In7GaSb8 (space group F-43m), neutral Sb vacancy, Sb-rich by ML-r2SCAN+rVV10 → E_f 2.4 eV
MgBaO₂ (space group Cmcm), substitutional potassium impurity at the barium site, defect formation energy minimized over growth conditions by ML-r2SCAN with HSE06 band edges (remark: further charges may be stable) → defect formation energy at mid-gap -0.6 eV
amorphous 70.3TeO₂-21.2Nb₂O₅-8.5GeO₂ (mol%) by ML-r2SCAN+rVV10 (remark: a learned potential made the glass) → ρ 5.1 g cm⁻³
Au2Ga2Te3S (space group C2), (101) surface by ML-RPBE → adsorption energy of atomic carbon at the GGA-RPBE level 4.3 eV